Surrogate-model predictions (not simulated directly):

[ML-r2SCAN+rVV10] R-3c NdAlO3(01-12) on Cc Ga2Se3(010) (remark: this method failed a lab check): work of separation = 1.4 J m-2
[ML-r²SCAN] Al3Pt gate electrode on a-HfO2, interfacial oxygen 4.5 nm⁻² (remark: a learned potential made the glass): rigid work of separation = 3.3 J m-2